# Surrogate-model predictions for materials that may not exist (not first-principles results)

triclinic Cu3AuS2 [P1, triclinic], (1-10) slab, from the bulk band edges | ML-r2SCAN meta-GGA | ionization potential 5.28 eV
amorphous Ga44As10Ge13Se33 | ML-r2SCAN+rVV10 (remark: a learned potential made the glass) | energy of formation ΔEf -0.32 eV atom⁻¹
amorphous Al46Mg40Se14 oxide | an ML model of a learned potential | specific mass 3.10 g/cm3
hexagonal AuGeN [P63cm, hexagonal] | ML-r2SCAN meta-GGA | estimated bandgap energy 0.13 eV
Ta2Se3 [P21/m], (201) surface | ML-r2SCAN meta-GGA | surface energy 0.26 J/m2
orthorhombic HgCdS2 [Pmn21, orthorhombic], hafnium substituting for cadmium | ML-HSE06 hybrid DFT (remark: further charges may be stable) | donor level (+/0) above Ev 1.23 eV
a-TiO2-PbO (molar ratio 89:11) | ML-r2SCAN with HSE06's shift (remark: a learned potential made the glass; this method failed a lab check) | estimated E_Tauc 3.82 eV
amorphous Si54Ca25B21 oxynitride with 47% N | ML-r2SCAN+rVV10 (remark: a learned potential made the glass) | energy of formation ΔEf -2.10 eV atom⁻¹